Surrogate-model predictions

PrHg(110)/TiIr3(111) interface | ML-estimated r2SCAN+rVV10 | ideal work of separation 3.2 J/m2
P63/mmc Re(10-11) on Pm-3m MgPd(110) | ML-estimated r2SCAN+rVV10 | ideal work of separation 3.7 J/m2
AgAlTe2(101)/MgSb2O6(001) interface | ML-estimated r2SCAN+rVV10 | ideal work of separation 1.6 J/m2
YSe(100)/cubic TaN(100) interface | ML-estimated r2SCAN+rVV10 | ideal work of separation 1.2 J/m2
Pd(110)/Sc2C(01-11) interface | ML-estimated r2SCAN+rVV10 | ideal work of separation 3.7 J/m2
Mo(110)/TaB2(0001) interface | ML-estimated r2SCAN+rVV10 | ideal work of separation 5.6 J/m2
InSb(100)/AgBr(100) interface | ML-estimated r2SCAN+rVV10 | ideal work of separation 0.6 J/m2
NbAs(001)/CuAlTe2(001) interface | ML-estimated r2SCAN+rVV10 (remark: this method failed a lab check: work of separation) | ideal work of separation 2.5 J/m2